crystal & symmetry & system & functional & remark & result \\
\hline
Pm-3n Nb3Sn(100) on Fm-3m Na2Se(111) & - & - & ML-r2SCAN+rVV10 with HSE06 band edges & this method failed a lab check & electron barrier 0.28 eV \\
crystalline NbC gate on amorphous Al$_{2}$O$_{3}$, interfacial oxygen 2 nm⁻² & - & - & ML-r²SCAN & a learned potential made the glass & unrelaxed work of separation 2.54 J/m² \\
ordered In$_{0.75}$Ga$_{0.25}$As & P$\bar{4}$3m & In$_{\mathrm{i}}$ diffusion, ion charge: 3, path: the easiest & ML-r2SCAN+rVV10 on a learned potential's paths & - & migration barrier 0.81 eV \\
GaCSbSe & P3m1 & - & ML-HSE & - & electronic permittivity 8.8 \\
Ba2MnS3 & Cmcm & - & ML-r2SCAN+rVV10 and PBEsol+U & - & static dielectric constant 12.7 \\
Li4B3As5 & Pmm2 & - & ML-r²SCAN & - & resistivity at 300 K 22.8 μΩ cm \\
amorphous SiZrO$_{4}$/single-layer MoTe$_{2}$ heterojunction & - & - & ML-r2SCAN with hybrid band edges & a learned potential made the glass; this method failed a lab check & electron barrier 1.58 eV \\
TaVSi2SeO & R3m & - & ML-r²SCAN & - & shear modulus 41.7 GPa \\